Estimates, from a fitted model

For each compound: ML-estimated total thermal conductivity [W/(cm K)]; ML-estimated formation energy [eV/atom]
PrOLaS2 | 0.0155 -2.9
Si3Ni5O11 | 0.073 -2.1
KBiV2O7 | 0.0141 -2.2
Sc0.89Yb0.11BO3 (R-3c) | 0.127 -3.4
Sr5Ba2As5 (Pnma) | 0.0112 -1.3
Ag3NbS3.86Se0.14 | 0.0084 -0.52
CrRh2S4 | 0.0357 -0.66
Sr0.6Mg0.4SiN2Yb0.02O0.03 | 0.053 -1.5
CdO0.8S0.2 | 0.0410 -1.2
AlSe3Si (P-3) | 0.0242 -0.78
HfMoP | 0.127 -1.0
KTbBi | 0.0204 -0.68
Ce25N49P33 (P-6m2) | 0.064 -1.3
Nb8Te3 | 0.220 -0.29
LaSiGe | 0.170 -0.67
LaCu0.95Ag0.05SeO | 0.0218 -2.2
La2Zr2O6.95B0.05 | 0.0193 -3.9
Pr1.2Dy0.8C3.025 | 0.0474 -0.38
Ga0.95SbIn0.05 | 0.135 -0.21
Mg2Ge0.67Si0.33 | 0.0385 -0.33
Nb3O2 | 0.255 -1.7
KGdO2 | 0.0479 -3.0
LiInW2S8 | 0.0198 -0.65
BaSbCo | 0.0179 -0.58